Estimates only: a machine-learned model predicted what each named method would give, and no value below is a calculation or measurement. Some random noise has been added.

In the case of a copper interstitial adjacent to a vanadium interstitial in zinc-blende SiGe (F$\bar{4}$3m, cubic, alloy in an ordered configuration), the binding energy (positive if they attract) (between neutral defects) from ML-HSE06 hybrid DFT is about 0.7 eV.
For antimony on the Si sublattice at the interface of Pt3Sn on Si (001) (remark: an idealized interface), ML-r2SCAN meta-GGA gives the segregation energy (best interface site versus semiconductor bulk, negative values favour pile-up) as -1.2 eV.
Note that the ML-r2SCAN meta-GGA segregation energy per dopant atom for carbon at an interstitial site located at the Si (110)/NbIr boundary (remark: an idealized interface) is -3.2 eV.
We consider Fe on Ge's site next to interstitial B in diamond-cubic Ge (Fd-3m), for which the ML-HSE06 hybrid DFT Eb (neutral pair from neutral constituents, energy released on pairing) is about 2.3 eV.
Our ML-HSE06 hybrid DFT estimate of the E_bind (neutral pair from neutral constituents, positive = bound) for the Se–S complex (Se_{As}–S_{i}) in GaAs is 0.8 eV.
If you need the minimum segregation energy (interface minus semiconductor interior, at the most favourable site) for Ru2Si on Ge (110) with an extra titanium atom between lattice sites at the interface (remark: an idealized interface), ML-r2SCAN meta-GGA gives -3.4 eV.
Modelling a complex of Nb at the Al position and Bi at the Al position in corundum (Al2O3) with ML-HSE06 hybrid DFT, one finds that the binding energy (> 0 is attractive) for neutral pair from neutral constituents is 1.9 eV.
ML-r2SCAN meta-GGA | the Sb_Si substitutional defect at the SiGe (001) face beneath a layer of a-Dy0.9Si0.1O1.55 (remark: an idealized interface; a learned potential made the glass) | segregation energy (negative when the best interface site is more stable than a site inside the semiconductor) | -0.3 eV
If you need the segregation energy per atom (most stable interface position minus a position inside the semiconductor) for the C_Ge substitutional defect placed at the Ir2Si (Co2Si type)-on-Ge (110) interface (remark: an idealized interface), ML-r2SCAN meta-GGA gives -0.4 eV.
Q: What is the ML-r²SCAN+rVV10 work of separation (relaxed, with the impurity staying on whichever surface gives the lower energy) for an overlayer of Cr (110) on rutile-structured GeO2 (110) with chlorine at a coverage of 0.42 ML at the buried interface (remark: this method failed a lab check: a work of adhesion's change between two substrates)? A: 0.4 J m⁻².
This section concerns the interface between CoAl (110) and ε-TaN-structured TaN (11-20) containing 5.1 atoms/nm² of boron (remark: not checked against measurements), whose work of separation (relaxed separated slabs minus the joined interface, per unit area, with the impurity on its preferred side) in ML-r2SCAN meta-GGA is about 1.9 J m⁻².
According to ML-HSE06 hybrid DFT, the pairing energy (positive if bound) for neutral pair from neutral constituents for the Ta-Hf pair (Taᵢ–Hfᵢ) in zincblende SiGe (an ordered alloy) equals 1.4 eV.
Estimated binding energy of the complex for neutral pair from neutral constituents (energy released on pairing) for Bi on O's site next to interstitial H in monoclinic ZrO2 (P21/c) (ML-HSE06 hybrid DFT): 2.23 eV.
[ML-HSE06 hybrid DFT] The incremental binding energy (separate cluster and interstitial minus the combined complex, all neutral) for chlorine at an interstitial site added to a complex of one vacancy and three Ga on adjoining lattice sites in diamond-cubic Ge (Fd-3m) is about 4.5 eV.
The entry for boron occupying one Si site at the plane of contact between ScNiSi (relaxed from COD 1523283) and Si (001) (remark: an idealized interface) records the ML-r2SCAN meta-GGA bulk-to-interface segregation energy as about -0.80 eV.
Question: For the vacancy-centred Mg3V cluster in diamond-cubic germanium with the silver interstitial attached, what is the interstitial binding energy (relative to the existing neutral cluster and a distant neutral interstitial, positive if bound) in ML-HSE06 hybrid DFT? Answer: 3.1 eV.
The ML-r2SCAN meta-GGA best-site segregation energy (interface minus semiconductor interior) for an extra carbon atom between lattice sites at the buried interface of RhSi-covered Ge (110) (remark: an idealized interface) is -1.8 eV.
